formula  symmetry  system  functional  ΔE for site exchange of a nearby atom pair [eV]
MgScAs  #129  magnesium–scandium anti-site defect pair, charge: 0  ML-r²SCAN  0.99
La3Co3Bi  Pmna  Bi and Co on each other's sites, charge: 0  ML-r²SCAN  1.65